Machine-learning estimates, not calculations

| Compound | Method | Remark | Result |
|---|---|---|---|
| titanium aluminide (101) [P4/mmm] on a ScPdSb(110) [F-43m] substrate | surrogate r²SCAN+rVV10 | this method failed a lab check: work of separation | work per unit area to separate the interface into two free surfaces 2.5 J m-2 |
| TaRu(101) [P4/mmm] on a holmium(0001) [P6<sub>3</sub>/mmc] substrate | surrogate r²SCAN+rVV10 | - | work per unit area to separate the interface into two free surfaces 3.56 J m-2 |
| copper aluminum disulfide (110) [I-42d] on a NdRhO<sub>3</sub>(100) [Pnma] substrate | surrogate r²SCAN+rVV10 | - | work per unit area to separate the interface into two free surfaces 1.74 J m-2 |
| dicalcium stannide (100) [Pnma] on a scandium niobate (010) [P2/c] substrate | surrogate r²SCAN+rVV10 | - | work per unit area to separate the interface into two free surfaces 1.13 J m-2 |
| HfRu(110) [Pm-3m] on an indium monotelluride (100) [Fm-3m] substrate | surrogate r²SCAN+rVV10 | - | work per unit area to separate the interface into two free surfaces 2.22 J m-2 |
| bismuth(0001) on a molybdenum monocarbide (10−11) (tungsten carbide structure) substrate | surrogate r²SCAN+rVV10 | this method has passed no lab check, and failed one on pairs that react | reversible work per unit area to separate the interface into two free surfaces 1.35 J m-2 |
| nickel monoaluminide (110) on a lithium fluoride (110) (rock salt structure) substrate | surrogate r²SCAN+rVV10 | this method failed a lab check: a work of adhesion's change between two substrates | reversible work per unit area to separate the interface into two free surfaces 0.66 J m-2 |
| Cu<sub>3</sub>Au(111) on a tantalum carbide (110) (rock salt structure) substrate | surrogate r²SCAN+rVV10 | this method has passed no lab check, and failed one on pairs that react | reversible work per unit area to separate the interface into two free surfaces 3.62 J m-2 |
| Ru<sub>2</sub>Si(001) [Pnma] on a Ba<sub>3</sub>Nb<sub>2</sub>O<sub>8</sub>(0001) [R-3m] substrate | surrogate r²SCAN+rVV10 | this method failed a lab check: work of separation | work per unit area to separate the interface into two free surfaces 0.74 J m-2 |
| aluminum arsenide (111)A [F-43m] on a magnesium antimonide (0001) [P-3m1] substrate | surrogate r²SCAN+rVV10 | - | work per unit area to separate the interface into two free surfaces 1.1 J m-2 |
| Pt<sub>2</sub>Ge(10-10) [P-62m] on a titanium carbide (100) [Fm-3m] substrate | surrogate r²SCAN+rVV10 | - | work per unit area to separate the interface into two free surfaces 3.05 J m-2 |
| P6/mmm TaB2(10-12) on P3121 IrGe4(10-10) | surrogate r²SCAN+rVV10 | - | work per unit area to separate the interface into two free surfaces 3.17 J m-2 |